Estimates, from a fitted model

Columns: ML-estimated C44 [GPa]; ML-estimated hardness [GPa]; ML-estimated Debye temperature Θ_D [K]; ML-estimated thermal conductivity κ [W/mK]; ML-estimated coefficient of thermal expansion [ppm/K]
GaAsS₄ is 21.4 2.20 240 2.74 12.4
Ce<sub>2</sub>I<sub>2</sub>Cl<sub>2</sub>O<sub>9</sub> is 14.6 2.73 230 1.87 17.3
Co<sub>1.33</sub>MnGa<sub>1.67</sub> is 96 5.2 400 15.4 13.4
Pd<sub>0.6</sub>Ir<sub>0.4</sub> is 131 1.34 350 78 9.2
Lu2Ru2O7 (Fd-3m) is 95 15.2 450 3.58 6.9
Zn<sub>2</sub>Bi<sub>3</sub>As<sub>5</sub>O<sub>19</sub> is 45.0 5.4 350 1.65 8.2
B<sub>0.2</sub>C<sub>0.8</sub> is 207 53 1400 179 3.6
Al<sub>1.7</sub>Pt<sub>2.3</sub> (Pm-3m) is 76 7.2 310 20.3 10.9